Estimated by a model fitted to DFT

- orthorhombic Si2N2O, nearest-neighbour configuration of a vacancy left by a missing O atom and Li on the Si sublattice: surrogate HSE06 equilibrium binding energy at the conduction band's bottom -0.2 eV
- polar orthorhombic HfO2, nearest-neighbor pair of interstitial Cr and substitutional La on the Hf sublattice: ML-HSE06 binding energy (positive if they attract) (between neutral defects) 3.62 eV
- rutile SnO2, complex of interstitial Na and one F atom in place of a host O atom at nearest-neighbour separation: ML-predicted HSE06 binding energy (positive if they attract) (between neutral defects) -0.32 eV
- 4H-SiC, nearest-neighbour configuration of the F interstitial and the B-on-C substitution: surrogate HSE06 E_B (neutral) 3.18 eV
- diamond cubic Si, interstitial Cu next to interstitial F: ML-HSE06 binding energy (Fermi level at mid-gap) 0.4 eV
- α-Al2O3 in R-3c, complex of a Si_O substitution and tin in place of one aluminum atom: ML-HSE06 binding energy (positive if they attract) (Si_O(+2) + Sn_Al(+1) → Si_O–Sn_Al(+3)) 0.24 eV
- B3 AlAs, H interstitial paired with interstitial K: ML-HSE06 binding energy for E_F pinned at the conduction band's bottom 0.73 eV
- HfSiO4 in I41/amd, substitutional Ga on the Si sublattice next to In on the Hf site: ML-HSE06 reaction energy gain for Ga_Si(0) + In_Hf(-1) → Ga_Si–In_Hf(-1) 0.23 eV